Machine-learning estimates, not calculations

crystal, theory, remark, work of separation [J/m²]
TaS2 (0001) deposited on Ba2ZnN2 (001), ML-r2SCAN+rVV10, this method failed a lab check: work of separation, 1.2
FeNi3 (100) deposited on MgTi2O5 (110), ML-r2SCAN+rVV10, this method failed a lab check: work of separation, 1.7
Ga (010) on top of YB6 (111), ML-r2SCAN+rVV10, "this method has passed no lab check, and failed one on pairs that react", 1.22
Immm Ti3B4(001) on Pnma NiSi(111), ML-r2SCAN+rVV10, -, 4.19
Cu (100) deposited on Cu2CdGeTe4 (001), ML-r2SCAN+rVV10, this method failed a lab check: work of separation, 1.55
Pm-3m VTc(100) on I4/m Nb4N5(001), ML-r2SCAN+rVV10, -, 5.42
tetragonal BaTiO3 (210) deposited on hexagonal CdS (11-20), ML-r2SCAN+rVV10, -, 0.61
AlF3 (0001) deposited on NaNO3 (0001), ML-r2SCAN+rVV10, -, 0.74
Pm-3m RuAl(111) on P21/c XeF3(10-1), ML-r2SCAN+rVV10, this method failed a lab check: work of separation, 5.27
Fm-3m SrS(100) on I-42d AgAlSe2(101), ML-r2SCAN+rVV10, -, 0.59
Mo2C (101) deposited on SnS2 (0001), ML-r2SCAN+rVV10, this method failed a lab check: work of separation, 2.79
Hf2Si (101) deposited on hexagonal YSi2 (10-11), ML-r2SCAN+rVV10, -, 2.86
P21/m Ta2Se3(10-1) on P4/mmm TlAlF4(001), ML-r2SCAN+rVV10, this method failed a lab check: work of separation, 0.21
Pt (110) deposited on WC (11-20), ML-r2SCAN+rVV10, -, 5.16
LuIr2 (111) deposited on BaAgP (0001), ML-r2SCAN+rVV10, this method failed a lab check: work of separation, 1.26
DyH2 (110) deposited on ZrN (100), ML-r2SCAN+rVV10, -, 1.55